Neural-network predictions (not first-principles results):

SnPdF6 (Pnma), at 300 K; ML-r2SCAN+U; isotopically pure κ_ph 3.1 W m-1 K-1
amorphous Si0.6La0.25Ta0.15Ox; ML-r2SCAN (remark: a learned potential made the glass); estimated band gap E_g including band-tail states 4.2 eV